Cu2Ni2PdO6 (C2/m) by ML-r2SCAN+U -> electron effective mass 1.98 electron masses
S2PbF8 (Cm) by ML-r2SCAN -> electron effective mass 2.64 electron masses
Br$_2$Cl$_4$K$_2$Te (P4$_2$/nmc) by ML-r2SCAN+rVV10 -> electron effective mass 0.57 electron masses
C$_2$H$_5$N$_{11}$O$_2$ (P-1) by ML-r2SCAN -> electron effective mass 13.1 electron masses
La7VIn8O25 (P-1) by ML-r2SCAN -> electron effective mass 8.9 electron masses
F$_8$Mn$_2$Pd (P2$_1$/c) by ML-r2SCAN -> electron effective mass 3.5 electron masses
BiH$_6$In$_6$N$_3$Se$_3$ (P2$_1$) by ML-r2SCAN+rVV10 -> electron effective mass 0.245 electron masses
Tl2SnI6 (P-1) by ML-r2SCAN+rVV10 -> electron effective mass 0.64 electron masses
F$_6$Ge$_2$KNa (C2/c) by ML-r2SCAN -> electron effective mass 1.40 electron masses
BaO$_6$SbTa (Ibca) by ML-r2SCAN -> electron effective mass 0.81 electron masses
F$_{12}$Fe$_2$Na$_5$ (C2/m) by ML-r2SCAN -> electron effective mass 20.3 electron masses
Cd$_2$Mg$_9$S$_{10}$Se (Amm2) by ML-r2SCAN, without spin-orbit coupling, over all directions -> electron effective mass 0.28 electron masses
Cl$_{12}$Gd$_4$H$_3$Li$_3$Sr (P2/c) by ML-r2SCAN -> electron effective mass 20.8 electron masses
Ag$_2$Rb$_2$S$_4$Th (C2/m) by ML-r2SCAN+rVV10 -> electron effective mass 0.70 electron masses
B$_2$H$_{15}$C$_{16}$N$_9$O$_2$ (Pnma) by ML-r2SCAN+rVV10 -> electron effective mass 6.4 electron masses
Li2MgSnSe4 (P212121) by ML-r2SCAN+rVV10 -> electron effective mass 0.52 electron masses